| compound | symmetry | method | bulk-to-shear modulus ratio |
|---|---|---|---|
| V3O6(PO4) | P-4m2, no. 115 | ML-r2SCAN+rVV10 | 1.61 |